Estimates, from a fitted model

Columns: ML-estimated highest phonon frequency [cm⁻¹]; ML-estimated modulus of elasticity [GPa]; ML-estimated mean atomic volume [Å³ per atom]; ML-estimated Debye temperature [kelvin]
Li₂Ni₃O₄, 620 170 9.1 548
Pt0.43Nb0.57, 270 260 16.5 314
In0.39Ga0.61As, 260 90 25 286
AgBi, 120 34 25 120
Zr₆Pt₂₀P₁₃, 410 140 15.4 230
Ta₂PFeMoO₁₂, 1200 110 14.5 388
Rb₂LiRhF₆, 560 63 14.3 322
IClF₈, 780 17 15.7 173
V₂Zn₃S₈, 490 50 21 282
Y₃In₄Ag₄, 180 90 22 238
RbSbOF₂, 700 34 19.4 202
Cu2CoGeSe4, 270 69 21 255
Ba3CaSc4Nb2O15, 790 200 13.4 499
RbTaSi₃S₉, 640 33 25 232
Ag₄Ru₅O₁₂, 670 100 12.0 293
CsTl₀.₉F₀.₀₉Cl₂.₉₁, 300 19 33 134
Hf₀.₉Zr₀.₁SiO₄, 1000 290 10.8 622
Li₂SnF₆ (lithium hexafluorostannate), 610 74 11.1 413
TaMgSb (P4/nmm, No. 129), 280 100 21 242
Ce0.02Gd0.98As, 170 120 25 284
Pnma CsGeSN, 930 35 25 190
Ni₃Sn₀.₁Si₀.₉ (Pm3̄m, No. 221), 350 260 11.0 495
Cu₃GeF₁₀, 700 66 12.2 337
C₃.₉₅O₀.₀₅H₇, 3400 12 8.0 305